Estimates from a network trained on simulations for known or invented materials (not simulated directly).

amorphous In82Si10Ga8 oxide; ML-r²SCAN+rVV10 (remark: a learned potential made the glass); density: 6.35 g/cm³
Sn0.5Si0.08Se0.42 glass; ML-r²SCAN+rVV10 (remark: a learned potential made the glass); density: 5.21 g/cm³
aluminum silicon scandium oxynitride glass (Si/(Al+Si+Sc) = 0.19, Sc/(Al+Si+Sc) = 0.09, N/(N+O) = 0.5); ML-r²SCAN+rVV10 (remark: a learned potential made the glass); density: 3.14 g/cm³
amorphous Ni84W16; ML-r2SCAN meta-GGA (remark: a learned potential made the glass); density: 11.50 g/cm³
As0.05Sb0.11Te0.84 glass; ML-r²SCAN+rVV10 (remark: a learned potential made the glass); density: 5.79 g/cm³
silicon aluminum oxynitride glass (Al/(Si+Al) = 0.18, N/(N+O) = 0.2); ML-r²SCAN+rVV10 (remark: a learned potential made the glass); density: 2.53 g/cm³
Ta0.87Ti0.13O2.43 glass; ML-r²SCAN+rVV10 (remark: a learned potential made the glass); density: 7.15 g/cm³
amorphous 58.6GeO2–30.9SiO2–8.3Y2O3–2.2In2O3 (mol%); ML-r²SCAN+rVV10 (remark: a learned potential made the glass); density: 3.80 g/cm³
B0.11S0.89 glass; ML-r²SCAN+rVV10 (remark: a learned potential made the glass); density: 2.05 g/cm³
As0.09Sb0.41Te0.5 glass; ML-r²SCAN+rVV10 (remark: a learned potential made the glass); density: 5.84 g/cm³
silicon hafnium oxynitride glass (Hf/(Si+Hf) = 0.28, N/(N+O) = 0.09); ML-r²SCAN+rVV10 (remark: a learned potential made the glass); density: 4.14 g/cm³
amorphous Ta87Sr13 oxide; ML-r²SCAN+rVV10 (remark: a learned potential made the glass); density: 7.28 g/cm³
Ge0.54Zn0.3P0.16O1.78 glass; ML-r²SCAN+rVV10 (remark: a learned potential made the glass); density: 4.08 g/cm³
amorphous Co65B23Ta12; ML-r2SCAN meta-GGA (remark: a learned potential made the glass); density: 10.08 g/cm³
aluminum zirconium hafnium yttrium oxynitride glass (Zr/(Al+Zr+Hf+Y) = 0.26, Hf/(Al+Zr+Hf+Y) = 0.22, Y/(Al+Zr+Hf+Y) = 0.05, N/(N+O) = 0.2); ML-r²SCAN+rVV10 (remark: a learned potential made the glass); density: 5.62 g/cm³
Ni0.38Ge0.22Te0.26Se0.14 glass; ML-r²SCAN+rVV10 (remark: a learned potential made the glass); density: 6.20 g/cm³
Al0.87Na0.13O1.37 glass; ML-r²SCAN+rVV10 (remark: a learned potential made the glass); density: 2.97 g/cm³
amorphous Sb28Ge32Se40; ML-r²SCAN+rVV10 (remark: a learned potential made the glass); density: 5.19 g/cm³
Si0.71Ta0.12B0.12Li0.05O1.925 glass; ML-r²SCAN+rVV10 (remark: a learned potential made the glass); density: 2.88 g/cm³
amorphous La57Ta25Ge18 oxide; ML-r²SCAN+rVV10 (remark: a learned potential made the glass); density: 6.52 g/cm³
La0.56Ti0.29Si0.15O1.72 glass; ML-r²SCAN+rVV10 (remark: a learned potential made the glass); density: 5.24 g/cm³
Ta0.16Te0.84 glass; ML-r²SCAN+rVV10 (remark: a learned potential made the glass); density: 6.17 g/cm³
Ta0.45Si0.23N0.32 glass; ML-r2SCAN meta-GGA (remark: a learned potential made the glass); density: 11.37 g/cm³
As0.13Te0.2S0.67 glass; ML-r²SCAN+rVV10 (remark: a learned potential made the glass); density: 3.30 g/cm³